Machine-learning estimates, not calculations

ML-r2SCAN+rVV10 run on RuB2 (001) grown on Ni (100) finished: work of separation = 3.66 J m⁻²
ML-r2SCAN+rVV10 run on TaTe2 (20-1) grown on Ge2Sb2Te5 (0001) (remark: this method failed a lab check: work of separation) finished: work of separation = 0.29 J m⁻²
ML-r2SCAN+rVV10 run on Nb3B2 (110) grown on HoHg (111) finished: work of separation = 3.36 J m⁻²
ML-r2SCAN+rVV10 run on P4/mmm MnGa(001) on P63/mmc Ta3AlC2(0001) finished: work of separation = 4.75 J m⁻²